Machine-learning estimates, not calculations

- argutite (GeO2), S on O's site next to Sb on Ge's site: ML-HSE06 fixed-charge binding energy for S_O(+2) + Sb_Ge(+1) → S_O–Sb_Ge(+3) -0.72 eV
- α-quartz SiO2 (space group P3221), Cu interstitial in the first coordination shell of one F atom in an interstitial position: estimated HSE06 (remark: shallow levels aren't counted) location of ε(0/-2) above the valence band edge 6.74 eV
- theta-Al2O3 (space group C2/m), Hf on Al's site next to interstitial Cu: ML-predicted HSE06 (remark: shallow levels aren't counted) transition level above valence band (0/-1) 6.32 eV
- monoclinic HfO2 (space group P21/c), nearest-neighbour configuration of an interstitial F atom and the C_i defect: ML-HSE06 (remark: shallow levels aren't counted) position of the 0/-1 level above the VBM 3.37 eV